Source of all values: a machine-learned model estimating the named method's output, not calculations or measurements. Some random noise has been added.

For the first-neighbour pair formed by vanadium at a site normally held by Si and the Na_i defect in SiGe, ordered as zinc blende (the real alloy is random), the pairing energy (isolated neutral defects minus neutral pair, positive if bound) at the ML-estimated HSE06 level of theory is 0.7 eV.
Within the ML-estimated r2SCAN+rVV10 approximation, the impurity-modified work of separation for a layer of Pd(111) on a substrate of rutile-type IrO2(101) with H at an areal density of 4.1 nm^-2 sandwiched between them (remark: this method has passed no lab check, and failed one on pairs that react) takes the value 1.9 J/m².
For a film of Ag(111) on fluorite-type NiSi2(111) with 10.0 atoms/nm² of Mg at the interface (remark: not checked against measurements), the ML-estimated r2SCAN relaxed separation work (lower of the values for leaving the impurity on the film or on the substrate) is about 1.8 J/m2.
Q: What is the ML-estimated r2SCAN bulk-to-interface transfer energy (dopant energy at the best interface site minus that in the semiconductor) for Pd (fcc) on Si(111) with substitutional Sb at the interface (remark: an idealized interface)? A: -0.7 eV.
The entry for Ir(111) on Ru-ended caesium chloride-type RuSi(111) with an amount of B equivalent to 0.71 ML trapped beneath the film (remark: this method has passed no lab check, and failed one on pairs that react) records the ML-estimated r2SCAN+rVV10 work of adhesion (energy per area to part the interface into relaxed surfaces, leaving the impurity where the energy is lower) as 4.8 J/m².
The table lists the ML-estimated HSE06 pair dissociation energy (energy needed to split the neutral pair into isolated neutral defects) for Sb on the O sublattice next to a single H interstitial in InGaZnO4 as about 0.8 eV.
Within the ML-estimated HSE06 approximation, the defect-pair binding energy (all species neutral, positive for attraction) for an interstitial Na atom in the first coordination shell of Na at an interstitial site in silicon takes the value 1.12 eV.
The ML-estimated r2SCAN+rVV10 result for the relaxed adhesion energy (work per area to split the interface, minimized over which surface keeps the impurity) of an interface holding a sheet density of 1.3e15 H atoms per cm² between Cu(111) and Al2O3(11-20) (corundum structure) (remark: this method failed a lab check: a work of adhesion's change between two substrates) is 0.64 J/m2.
The ML-estimated HSE06 prediction for the binding energy (separated minus paired, all defects neutral) of the nearest-neighbour configuration of Nb at an interstitial site and Si at a site normally held by Ge in germanium is 0.6 eV.
When Sb at a site normally held by Si at the junction of Sc (hcp) and SiGe(001) (remark: an idealized interface) is treated with ML-estimated r2SCAN, the interface segregation energy is -0.4 eV.
If ML-estimated r2SCAN is used for the Te-on-Si substitution in the interfacial region of WB (relaxed from COD 9008954)/Si(001) (remark: an idealized interface), the resulting segregation energy (minimum dopant energy over interface sites minus its energy within the semiconductor) is -1.71 eV.
Q: What is the ML-estimated r2SCAN relaxed work of separation for the Pt(111)/WO3(010) (monoclinic tungsten trioxide structure) interface after the addition of 13.5 atoms/nm² of B (remark: not checked against measurements)? A: 1.11 J/m².
The ML-estimated r2SCAN number for the interfacial segregation energy of one C atom in place of a host Ge atom at the boundary between Ge(001) and a film of Zr (remark: an idealized interface) is -1.43 eV.
For Hf on the Si sublattice adjacent to Y occupying one Ge site in SiGe, the pairing energy (isolated neutral defects minus neutral pair, positive if bound) expected from ML-estimated HSE06 is 2.7 eV.
What does ML-estimated HSE06 give for the pair binding energy of a defect pair in hexagonal La2O3 with Al at an interstitial site next to a vacancy on the La sublattice (remark: all defects neutral)? 7.68 eV.
